Q: What does ML-r2SCAN+rVV10 give for Na2Pb3NpSe6 (C2/m)?
A: The estimated band gap is 0.97 eV.

Q: What does ML-r2SCAN+rVV10 give for C15H18O3 (C2)?
A: The estimated band gap is 3.95 eV.

Task: estimate the ML-r2SCAN result for tetragonal Mg₄IrTi (No. 97).
Answer: estimated band gap 0.00 eV

Q: What does ML-r2SCAN give for trigonal Rb₂TaF₆ (No. 164)?
A: The estimated band gap is 0.99 eV.